## ZrCr2 contact to AlN(000-1)
ML-r²SCAN with HSE06 band edges results
remark: this method failed a lab check
p-type Schottky barrier height: 3.79 eV